Machine-learning estimates, not calculations

formula	symmetry	case	method	result
β-Si3N4	P63/m	La on Si's site next to interstitial H	ML-estimated HSE06	Eb ((La_Si–H_i)^{-2} from La_Si^{-1} + H_i^{-1}, energy cost of separating the pair) -0.21 eV
cubic Y2O3	Ia-3	W on Y's site next to a vacancy of O	surrogate HSE06	Eb ((W_Y–V_O)^{+1} from W_Y^{+1} + V_O^{0}, energy cost of separating the pair) 0.84 eV
alpha-quartz silica	-	Y on the Si site paired with N on the O site (YSi–NO)	surrogate HSE06	Eb ((N_O–Y_Si)^{+1} from N_O^{+1} + Y_Si^{0}, energy cost of separating the pair) 2.36 eV
gallium nitride (GaN)	-	Fe interstitial paired with the F interstitial (Fe_i–F_i)	surrogate HSE06	Eb ((F_i–Fe_i)^{-1} from F_i^{-1} + Fe_i^{0}, energy cost of separating the pair) 0.47 eV
ferroelectric orthorhombic hafnia	-	W on the Hf site paired with Ti on the Hf site (WHf–TiHf)	ML-estimated HSE06	Eb (neutral defects, energy cost of separating the pair) 0.13 eV
diamond-cubic Ge	Fd-3m	P on Ge's site next to interstitial C	ML-HSE06	Eb ((P_Ge–C_i)^{+1} from P_Ge^{+1} + C_i^{0}, energy cost of separating the pair) 0.57 eV
zinc-blende ZnSe	F-43m	In on Zn's site next to Sn on Zn's site	estimated HSE06	Eb ((In_Zn–Sn_Zn)^{+3} from In_Zn^{+1} + Sn_Zn^{+2}, energy cost of separating the pair) -0.62 eV
alpha-Al2O3	R-3c	Fe on Al's site next to Zr on Al's site	ML-predicted HSE06	Eb ((Fe_Al–Zr_Al)^{-3} from Fe_Al^{-2} + Zr_Al^{-1}, energy cost of separating the pair) 0.63 eV
silicon (Si)	-	native Si interstitial paired with the Cr interstitial (Si_i–Cr_i)	estimated HSE06	Eb (neutral defects, energy cost of separating the pair) 2.28 eV
hafnon (hafnium silicate)	-	Mo on the Hf site paired with La on the Hf site (MoHf–LaHf)	surrogate HSE06	Eb (neutral defects, energy cost of separating the pair) 3.11 eV
monoclinic zirconium dioxide	-	native O interstitial paired with C on the Zr site (O_i–C_Zr)	surrogate HSE06	Eb ((C_Zr–O_i)^{+2} from C_Zr^{0} + O_i^{+2}, energy cost of separating the pair) 1.28 eV
InGaZnO4	P2/m	Y on In's site next to Zr on Zn's site, an ordered alloy	ML-HSE06	Eb (EF at the CBM, energy cost of separating the pair) 0.12 eV
gallium arsenide (GaAs)	-	Ti on the Ga site paired with Ga on the As site (TiGa–GaAs)	estimated HSE06	Eb ((Ga_As–Ti_Ga)^{-1} from Ga_As^{-1} + Ti_Ga^{0}, energy cost of separating the pair) 1.03 eV
rhombohedral perovskite LAO	-	Ti on the La site paired with Ca on the La site (TiLa–CaLa)	surrogate HSE06	Eb ((Ca_La–Ti_La)^{+1} from Ca_La^{0} + Ti_La^{+1}, energy cost of separating the pair) 0.3 eV
h-boron nitride	-	Fe interstitial paired with the C interstitial (Fe_i–C_i)	ML-estimated HSE06	Eb (neutral defects, energy cost of separating the pair) 3.19 eV
HfZrO4	Pc	Cu on Hf's site next to W on Hf's site, an ordered alloy	estimated HSE06	Eb ((Cu_Hf–W_Hf)^{-4} from Cu_Hf^{-3} + W_Hf^{-1}, energy cost of separating the pair) -0.16 eV
rutile tin dioxide	-	Se on the O site paired with C on the O site (SeO–CO)	estimated HSE06	Eb (neutral defects, energy cost of separating the pair) 1.18 eV
molybdenite (molybdenum disulphide)	P63/mmc	O interstitial paired with B on the Mo site (O_i–B_Mo)	surrogate HSE06	Eb ((B_Mo–O_i)^{-2} from B_Mo^{-2} + O_i^{0}, energy cost of separating the pair) 0.45 eV
indium phosphide (InP)	-	O interstitial paired with the Li interstitial (O_i–Li_i)	ML-estimated HSE06	Eb ((Li_i–O_i)^{+1} from Li_i^{+1} + O_i^{0}, energy cost of separating the pair) 0.28 eV
cubic scandia	Ia-3	Be interstitial paired with a Sc monovacancy (Be_i–V_Sc)	surrogate HSE06	Eb ((V_Sc–Be_i)^{+2} from V_Sc^{0} + Be_i^{+2}, energy cost of separating the pair) 1.63 eV
CaF2	Fm-3m	vacancy of Ca next to interstitial Mn	ML-estimated HSE06	Eb ((V_Ca–Mn_i)^{+2} from V_Ca^{-1} + Mn_i^{+3}, energy cost of separating the pair) 3.82 eV
aluminum nitride (AlN)	-	H interstitial paired with La on the Al site (H_i–La_Al)	ML-estimated HSE06	Eb ((La_Al–H_i)^{-1} from La_Al^{0} + H_i^{-1}, energy cost of separating the pair) 0.34 eV
c-indium(III) oxide	-	Si on the In site paired with S on the O site (SiIn–SO)	ML-predicted HSE06	Eb (neutral defects, energy cost of separating the pair) 0.58 eV
2H-WSe2	P63/mmc	K on W's site next to interstitial Cr	estimated HSE06	Eb (EF at the CBM, energy cost of separating the pair) 2.3 eV